Predictions of a model fitted to DFT (not first-principles results)

ML-DFT (LDA) gives orthorhombic Si2 W1 Y2 (space group Immm, orthorhombic) a K0 of 126 GPa. ML-r²SCAN+rVV10 gives Ti2AlN(0001)/PaN(100) (remark: this method failed a lab check) an interface separation energy of 3.29 J/m2. ML-DFT-r2SCAN gives hexagonal Al3 Ga2 Pt1 Sc3 (space group P-62m, hexagonal) a shear modulus of 81 GPa. ML-r²SCAN+rVV10 with HSE06 band edges predicts that KBr(100) on top of BaAl2Te4(100) has a band offset VBM(KBr) − VBM(BaAl2Te4) of -1.51 eV. ML-r²SCAN+rVV10 predicts that the (110) cubic K1 Pt1 surface (space group Fm-3m, cubic) has a surface energy per unit area of 0.46 J/m2. ML-DFT-r2SCAN gives the (210) surface of Tl4Se4O13 (space group F-43m) a surface energy per unit area of 0.21 J/m2. ML-r²SCAN on a learned potential's paths gives oxygen diffusion via vacancies in tetragonal Bi1 O2 Y2 (space group I4/mmm, tetragonal) (path: the easiest) a migration energy barrier of 0.95 eV. ML-r²SCAN+rVV10 predicts that monoclinic Ag1 H1 Se1 (space group P21, monoclinic) has an effective mass (holes) of 0.63 m0. ML-DFT-r2SCAN predicts that triclinic Rb2B4O5(OH)4·H2O (space group P-1, triclinic) has a heat of formation of -1.93 eV per atom. an ML model of a dielectric-dependent hybrid+SOC predicts that β-AlIn0.25Ga0.75O3/β-Al1.5Ga0.5O3 on β-Ga2O3(001) (remark: this method failed a lab check) has a band offset VBM(β-AlIn0.25Ga0.75O3) − VBM(β-Al1.5Ga0.5O3) of 0.15 eV. ML-r²SCAN+rVV10 gives triclinic C35H33NO4S (space group P1, triclinic) an effective mass of electrons of 10.7 m0. ML-DFT-r2SCAN gives cubic In1 N1 Ta3 Zn2 (space group F-43m, cubic) a shear modulus of 97 GPa.